compound & symmetry & functional & optical absorption coefficient for vertical transitions at a wavelength of 589 nm [per μm] \\
\hline
PtCrSbO6 & P-1 & ML-r2SCAN shifted to the HSE06 gap & 0 \\
Mn3SeO6 & R-3 & ML-r2SCAN+U shifted to the HSE06 gap & 0 \\
orthorhombic perovskite TbCoO3 & - & ML-r2SCAN+U shifted to the HSE06 gap & 0 \\
CsNaCdP2O7 & Pmc21 & ML-r2SCAN shifted to the HSE06 gap & 0 \\
La6Y13Ti2NbO35 & Cm & ML-r2SCAN shifted to the HSE06 gap & 0 \\
C6H9N15O4 & P-1 & ML-r2SCAN+rVV10 shifted to the HSE06 gap & 0 \\
Cu3SnO2(PO4)2 & P21/m & ML-r2SCAN shifted to the HSE06 gap & 0 \\
LuCuZrS4 & Imma & ML-r2SCAN shifted to the HSE06 gap & 8 \\